Estimated by a model fitted to DFT

crystal & space group & case & theory & remark & result \\
\hline
monoclinic ZrO2 & - & B interstitial in charge state -1 & surrogate HSE06 & - & migration enthalpy 1.75 eV \\
w-AlN & - & P replacing an Al atom paired with an extra, interstitial N atom & ML-HSE06 & shallow levels aren't counted & position of the +1/-1 level above the VBM 3.73 eV \\
BN & F-43m & Zr-on-B substitution directly beside the S-on-N substitution & estimated HSE06 & - & energy lowering upon pairing, S_N(+1) + Zr_B(+1) → S_N–Zr_B(+2) -1.21 eV \\
monoclinic HfO2 & P21/c & C_Hf substitution next to substitutional tungsten on the hafnium sublattice & ML-predicted HSE06 & - & complex binding energy for total charge +2 1 eV \\
c-Si & - & Bi_Si-Pd_Si complex & surrogate HSE06 & shallow levels aren't counted & +1/0 level, VBM-referenced 0.5 eV \\
3C-SiC & - & substitutional gallium on the silicon sublattice paired with substitutional lutetium on the carbon sublattice & ML-predicted HSE06 & - & complex binding energy, Ga_Si(-1) + Lu_C(+2) → Ga_Si–Lu_C(+1) 1.69 eV \\
wurtzite GaN & - & S on N's site next to W on Ga's site & ML-HSE06 & shallow levels aren't counted & E(+1/0) − E_VBM 3.12 eV \\
ZrSiO4 & I41/amd & nearest-neighbor pair of a Ni_Si substitution and a N_O substitution & ML-HSE06 & shallow levels aren't counted & ε(-1/-2) − E_V 3.53 eV \\
alpha-Al2O3 & R-3c & complex of Na occupying one Al site and H at an interstitial site at nearest-neighbour separation & ML-estimated HSE06 & shallow levels aren't counted & E(+2/+1) − E_VBM 0.28 eV \\
crystalline InGaZnO4, with Ga and Zn ordered in rows & - & Cd_In-Se_O complex & estimated HSE06 & - & binding energy of the complex formed via Cd_In(-1) + Se_O(+1) → Cd_In–Se_O(0) 0.74 eV \\
α-quartz SiO2 & - & As on Si's site next to Se on O's site & ML-estimated HSE06 & - & binding energy for all-neutral constituents 1.1 eV \\
β-Ga2O3 & - & Be on Ga's site next to P on Ga's site & estimated HSE06 & - & neutral binding energy 2.96 eV \\
diamond-cubic Ge & Fd-3m & nearest-neighbor pair of an extra, interstitial N atom and Mg in place of one Ge atom & ML-HSE06 & - & reaction energy gain for Mg_Ge(-2) + N_i(+1) → Mg_Ge–N_i(-1) 1.28 eV \\
cubic In2O3 & - & Sc on In's site next to Ti on In's site & surrogate HSE06 & - & binding energy (positive if they attract) (Fermi level at mid-gap) 0.07 eV \\
zincite (ZnO) & - & nearest-neighbour configuration of one Ge atom in place of a host Zn atom and Y substituting for Zn & ML-estimated HSE06 & - & fixed-charge binding energy (q = +3) -0.82 eV \\
zinc-blende SiGe & - & Au_Si substitutional defect with an extra F atom between lattice sites as its nearest neighbour, an ordered alloy & ML-predicted HSE06 & - & binding energy (attraction positive) for Au_Si(0) + F_i(-1) → Au_Si–F_i(-1) 0.46 eV \\